Output of a DFT surrogate (not calculations).

According to ML-r²SCAN+rVV10, a Cd2In6Sn2NP9(11-1) slab in C2 has a surface energy of 0.9 J m⁻².
According to ML-r²SCAN+rVV10, SrBiS2F in P4/nmm has a compression modulus of 58 GPa.
According to ML-DFT (r2SCAN), AgCuSb2Se4 in P21/m (at 300 K) has a lattice contribution to thermal conductivity in the isotopically pure limit of 0.7 W/mK.
At the ML-r²SCAN with hybrid band edges level, the a-Tm2Si2O7–4H-SiC interface (remark: a learned potential made the glass; this method failed a lab check; 4f levels left out) shows a conduction band step from 4H-SiC to Tm2Si2O7 of 1.6 eV.
At the ML-r²SCAN+rVV10 level, a Rh(001) coating on LaScO3(010) (orthorhombic perovskite structure) (remark: this method failed a lab check) shows an ideal work of separation of 1.7 J m⁻².
At the ML-DFT (r2SCAN) level, a PoGe4O10(112) slab in P-1 shows an ionisation energy of 7.6 eV.
At the ML model of a dielectric-dependent hybrid+SOC level, the interface of β-(Al0.75Ga0.25)2O3 with β-Ga2O3, strained to β-Al0.75In0.5Ga0.75O3 (001) (remark: this method failed a lab check) shows a valence band step from β-Ga2O3 to β-Al1.5Ga0.5O3 of -0.3 eV.
According to ML-r²SCAN+rVV10, a NaCa2ZrIr4O13(10-3) slab in P2_1/m has a surface energy of 1.7 J m⁻².
According to ML-DFT (r2SCAN), Cu9Ni6Sn2Pt10Rh in Immm has a compression modulus of 208 GPa.
According to an ML model of a dielectric-dependent hybrid+SOC, PbSnO3/BaTiO3 on GdScO3(001) (remark: this method failed a lab check) has a conduction band step from PbSnO3 to BaTiO3 of -0.2 eV.
According to ML-hybrid DFT (HSE06), a Li-for-Cd substitution (Li_Cd) in SrCdPF in P4/nmm (remark: further charges may be stable) has an acceptor level (0/-1) above E_v of 0.0 eV.
According to ML-DFT (r2SCAN), a Ca3MoO6(0001) slab in R-3 (from the bulk band edges) has an ionisation energy of 5.0 eV.